- amorphous Mo54Si34P12 oxide: ML-r²SCAN+rVV10 (remark: a learned potential made the glass) Young's modulus of elasticity 45 GPa
- non-crystalline 62Al2O3·29Ta2O5·9La2O3: ML-r²SCAN+rVV10 (remark: a learned potential made the glass) Young's modulus of elasticity 121 GPa
- non-crystalline Si30As22Se48: ML-r²SCAN+rVV10 (remark: a learned potential made the glass) Young's modulus of elasticity 18 GPa
- non-crystalline 58.7Al2O3·41.3BaO: ML-r²SCAN+rVV10 (remark: a learned potential made the glass) Young's modulus of elasticity 83 GPa
- amorphous Si62Sc24La14 oxynitride with 35% N: ML-r²SCAN+rVV10 (remark: a learned potential made the glass) Young's modulus of elasticity 118 GPa
- a-Fe81Ni10B2P7: ML-DFT (r2SCAN) (remark: a learned potential made the glass; the modulus is about 15% above a fully relaxed glass's) Young's modulus of elasticity 143 GPa
- non-crystalline Si48B9C22N21 (2.024 g/cm3): ML-r²SCAN+rVV10 (remark: a learned potential made the glass) Young's modulus of elasticity 118 GPa
- non-crystalline 56SiO2·31SrO·13MgO: ML-r²SCAN+rVV10 (remark: a learned potential made the glass) Young's modulus of elasticity 68 GPa